# ML estimates (not simulated directly)

With ML-r2SCAN+rVV10 with HSE06 band edges, we obtain for a cubic ZrO$_2$(110)/BiAlO$_3$(11-20) junction a valence band offset ΔE$_v$ (positive if lower in BiAlO$_3$) of -0.42 eV.

With ML-r2SCAN meta-GGA, we obtain for the (1 1 0) surface of monoclinic CoScSi$_2$Zr (#12) a workfunction of 3.53 eV.